Within ML-DFT-r2SCAN, Ti6SrCo5 (Immm) is found to have a ρ × λ (worst axis) of 36 ×10⁻¹⁶ Ω m².
Within ML-DFT-r2SCAN, Ni3Pt6Sc (#164) is found to have a ρ × λ (worst axis) of 28 ×10⁻¹⁶ Ω m².